WSSe monolayer (Se side down) supported on Al(111); ML-r2SCAN+rVV10 with HSE06 band edges (remark: this method failed a lab check); E_c − E_F at the interface: 0.87 eV
monolayer α-In2Se3 (tetrahedral In down) on Au(100); ML-r2SCAN+rVV10 with HSE06 band edges (remark: this method failed a lab check); E_c − E_F at the interface: 0.42 eV